Neural-network predictions for known or invented materials (not calculations):

cesium holmium selenide CsHoSe2 in No. 166, (10-14) surface plane, from the bulk band edges / ML-r2SCAN+rVV10 (remark: 4f levels left out) / ionization energy: 4.53 eV